At the ML-r²SCAN level, NiPd$_4$Nb [No. 216] shows a formation energy per atom of -0.16 eV/atom.